Machine-learning estimates, not calculations

estimated r²SCAN+rVV10 run on FeP2(101) (Pnnm) on a PdSe2(001) (Pbca) substrate finished: work of separation = 1.37 J/m²
estimated r²SCAN+rVV10 run on HgIn(11-20) (R-3m) on a Ru(10-10) (P63/mmc) substrate finished: work of separation = 2.93 J/m²
estimated r²SCAN+rVV10 run on PdHg(101) (P4/mmm) on a MgF2(100) (P42/mnm) substrate (remark: this method failed a lab check: work of separation) finished: work of separation = 0.29 J/m²
estimated r²SCAN+rVV10 run on Fe3O4(100) (Fd-3m) on a Pb2OClF(111) (Cmme) substrate (remark: this method failed a lab check: work of separation) finished: work of separation = 0.85 J/m²
estimated r²SCAN+rVV10 run on Pt(110) (Fm-3m) on a LaInO3(100) (Pnma) substrate (remark: this method failed a lab check: work of separation) finished: work of separation = 2.07 J/m²
estimated r²SCAN+rVV10 run on NbN(100) (Fm-3m) on a Cu2HgSiTe4(001) (I-42m) substrate (remark: this method failed a lab check: work of separation) finished: work of separation = 1.05 J/m²
estimated r²SCAN+rVV10 run on LaH2(110) (Fm-3m) on a ScPt(110) (Pm-3m) substrate finished: work of separation = 1.39 J/m²
estimated r²SCAN+rVV10 run on TmTl(110) (Pm-3m) on a LuIr2(111) (Fd-3m) substrate finished: work of separation = 3.45 J/m²
estimated r²SCAN+rVV10 run on Fm-3m Ag(111) on P-3m1 SiTe2(10-10) finished: work of separation = 0.91 J/m²
estimated r²SCAN+rVV10 run on P42/mnm RuO2(100) on Immm Na2PtO2(010) (remark: this method failed a lab check: work of separation) finished: work of separation = 1.41 J/m²
estimated r²SCAN+rVV10 run on RbCaF3(110) (Pm-3m) on a CuInTe2(110) (I-42d) substrate finished: work of separation = 0.64 J/m²
estimated r²SCAN+rVV10 run on NbTe4(100) (P4/mcc) on a CaTi2O4(001) (Cmcm) substrate finished: work of separation = 1.38 J/m²